Estimates for ideal, clean interfaces

* Ta2B (001)/TiAl (001) interface: surrogate r2SCAN+rVV10 ideal work of separation (W_sep) 5.7 J m-2